# Predictions of a model fitted to DFT for possibly hypothetical materials (not first-principles results)

* CuAl2 on N-terminated diamond(001): ML-r2SCAN areal energy density of the interface 1.8 J/m^2
* LuSi on CdTe(001): ML-r2SCAN areal energy density of the interface 0.0 J/m^2
* Sc2Pt/SiGe(001) Schottky junction: ML-r2SCAN areal energy density of the interface -0.1 J/m^2
* Nb6C5 on CdSe(0001): ML-r2SCAN areal energy density of the interface 0.6 J/m^2
* ZrRu2/Ge(110) Schottky junction: ML-r2SCAN areal energy density of the interface 0.2 J/m^2
* YPt2 on Ga2AsP(110): ML-r2SCAN areal energy density of the interface 0.4 J/m^2
* ScSi/InGaAs2(001) Schottky junction: ML-r2SCAN areal energy density of the interface -0.3 J/m^2
* Ti4P3 on H-terminated diamond(110): ML-r2SCAN areal energy density of the interface 0.9 J/m^2
* Re2P/SiGe(110) Schottky junction: ML-r2SCAN areal energy density of the interface 1.3 J/m^2
* HfSi2/GaN(0001) Schottky junction: ML-r2SCAN areal energy density of the interface 0.3 J/m^2
* Ni on Ga2AsSb(110): ML-r2SCAN areal energy density of the interface 0.6 J/m^2
* TiAl3/diamond(110) Schottky junction: ML-r2SCAN areal energy density of the interface 3.3 J/m^2
* CuAl/Si(001) Schottky junction: ML-r2SCAN areal energy density of the interface 1.2 J/m^2
* Ti3SiC2 on AlSb(110): ML-r2SCAN areal energy density of the interface -0.1 J/m^2
* TiS/GaAs(110) Schottky junction: ML-r2SCAN areal energy density of the interface 1.0 J/m^2
* MgEr/In2AsP(110) Schottky junction: ML-r2SCAN areal energy density of the interface -2.1 J/m^2
* TaRu/4H-SiC(000-1) Schottky junction: ML-r2SCAN areal energy density of the interface 1.2 J/m^2
* Pd/H-terminated diamond(111) Schottky junction: ML-r2SCAN areal energy density of the interface 0.5 J/m^2
* Y5Si3/4H-SiC(0001) Schottky junction: ML-r2SCAN areal energy density of the interface 1.5 J/m^2
* RhSi/AlGaN2(000-1) Schottky junction: ML-r2SCAN areal energy density of the interface 1.7 J/m^2
* Ti2N/AlGaAs2(001) Schottky junction: ML-r2SCAN areal energy density of the interface 0.9 J/m^2
* TaSi2/O-terminated diamond(001) Schottky junction: ML-r2SCAN areal energy density of the interface -1.6 J/m^2
* Ti4P3/Si(111) Schottky junction, with La segregation: ML-r2SCAN areal energy density of the interface 0.6 J/m^2
* TiSb2/InAs(110) Schottky junction: ML-r2SCAN areal energy density of the interface 0.8 J/m^2